Surrogate-model predictions

* Ru (0001) [P63/mmc]/GaF3 (0001) [R-3c] stack: ML-estimated r²SCAN+rVV10 (remark: this method failed a lab check: work of separation) work of separation 1.84 J/m²
* Bi2Se3 (0001) [R-3m]/MoS2 (0001) [P63/mmc] stack: ML-estimated r²SCAN+rVV10 work of separation 0.24 J/m²
* Pnma Ni2Si(001) on P21/m HfSe3(10-1): ML-estimated r²SCAN+rVV10 (remark: this method failed a lab check: work of separation) work of separation 1.81 J/m²
* NbN (10-12) [P-6m2]/TaMoN (001) [P4/nmm] stack: ML-estimated r²SCAN+rVV10 work of separation 2.98 J/m²
* P21/m Ir4Si5(001) on Im-3m Li(110): ML-estimated r²SCAN+rVV10 work of separation 2.56 J/m²
* Fe3O4 (100) [Fd-3m]/PbSe (100) [Fm-3m] stack: ML-estimated r²SCAN+rVV10 (remark: this method failed a lab check: work of separation) work of separation 1.06 J/m²
* In (001) [I4/mmm]/FeRh (100) [Pm-3m] stack: ML-estimated r²SCAN+rVV10 work of separation 2.7 J/m²
* Hf (10-10) [P63/mmc]/FePt (001) [P4/mmm] stack: ML-estimated r²SCAN+rVV10 work of separation 5.39 J/m²